formula & theory & remark & work of separation [J/m²] \\
\hline
cobalt aluminide (110)/potassium bromide (001) interface & ML-r2SCAN+rVV10 & this method failed a lab check & 0.33 \\
potassium(110)/lithium chloride (001) interface & ML-r2SCAN+rVV10 & this method failed a lab check & 0.19 \\
sodium(110)/molybdenum dioxide (100) interface & ML-r2SCAN+rVV10 & this method failed a lab check & 1.42 \\
Cu$_{3}$Au(111)/Ti-terminated pentatitanium trisilicide (10$\bar{1}$1) interface & ML-r2SCAN+rVV10 & this method failed a lab check & 3.21 \\
cadmium(0001)/PtCoO$_{2}$(01$\bar{1}$2) interface & ML-r2SCAN+rVV10 & this method failed a lab check & 1.49 \\
cobalt(0001)/diamond-structured carbon(001) interface & ML-r2SCAN+rVV10 & this method failed a lab check & 3.77 \\
Sr(111) on SrF2(111) (fluorite structure) & ML-r2SCAN+rVV10 & this method failed a lab check & 0.44 \\
copper(111)/zirconium monosilicide (210) interface & ML-r2SCAN+rVV10 & this method failed a lab check & 2.94 \\
titanium aluminide (101)/B-terminated niobium diboride (0001) interface & ML-r2SCAN+rVV10 & this method failed a lab check & 4.67 \\
vanadium(110)/molybdenum mononitride (10$\bar{1}$1) interface & ML-r2SCAN+rVV10 & this method failed a lab check & 5.23 \\
Ir(001) on PtCoO2(11−20) (delafossite structure) & ML-r2SCAN+rVV10 & this method failed a lab check & 3.10 \\
molybdenum(110)/divanadium carbide (110) interface & ML-r2SCAN+rVV10 & this method failed a lab check & 4.71 \\
rhodium(111)/dititanium nitride (110) interface & ML-r2SCAN+rVV10 & this method failed a lab check & 4.57 \\
NiAl(110) on GaPO4(01−12) (berlinite structure) & ML-r2SCAN+rVV10 & this method failed a lab check & 0.89 \\
Li(110) on BiOCl(001) (matlockite structure) & ML-r2SCAN+rVV10 & this method failed a lab check & 0.79 \\
palladium(111)/lithium fluoride (001) interface & ML-r2SCAN+rVV10 & this method failed a lab check & 0.48 \\
bismuth(0001)/B-terminated magnesium diboride (10$\bar{1}$4) interface & ML-r2SCAN+rVV10 & this method failed a lab check & 0.79 \\
titanium nitride (001)/bismuth oxychloride (001) interface & ML-r2SCAN+rVV10 & this method failed a lab check & 0.47 \\
tantalum(110)/niobium nitride (001) interface & ML-r2SCAN+rVV10 & this method failed a lab check & 3.40 \\
Mo(110) on RuO2(100) (rutile structure) & ML-r2SCAN+rVV10 & this method failed a lab check & 4.48 \\
CuZn(110) on ZrO2(210) (polar orthorhombic hafnia structure) & ML-r2SCAN+rVV10 & this method failed a lab check & 1.03 \\
lithium(110)/potassium chloride (001) interface & ML-r2SCAN+rVV10 & this method failed a lab check & 0.22 \\
ruthenium(0001)/Si-terminated pentatungsten trisilicide (110) interface & ML-r2SCAN+rVV10 & this method failed a lab check & 4.42 \\
ruthenium(0001)/antimony trioxide (100) interface & ML-r2SCAN+rVV10 & this method failed a lab check & 0.95 \\
Cu3Au(111) on RhSi(001) (FeSi structure) & ML-r2SCAN+rVV10 & this method failed a lab check & 2.69 \\
cobalt(0001)/molybdenum mononitride (10$\bar{1}$0) interface & ML-r2SCAN+rVV10 & this method failed a lab check & 3.02 \\
Ni(111) on IrO2(101) (rutile structure) & ML-r2SCAN+rVV10 & this method failed a lab check & 3.03 \\
ruthenium aluminide (110)/tungsten carbide-structured tantalum nitride (10$\bar{1}$0) interface & ML-r2SCAN+rVV10 & this method failed a lab check & 2.85 \\
molybdenum(110)/disilicon dinitride oxide (110) interface & ML-r2SCAN+rVV10 & this method failed a lab check & 2.43 \\
iron(110)/Al$_{2}$SiO$_{5}$(001) interface & ML-r2SCAN+rVV10 & this method failed a lab check & 1.29 \\
molybdenum(110)/molybdenum dioxide ($\bar{1}$01) interface & ML-r2SCAN+rVV10 & this method failed a lab check & 3.09 \\
palladium(111)/Re-terminated rhenium diboride (0001) interface & ML-r2SCAN+rVV10 & this method failed a lab check & 5.00 \\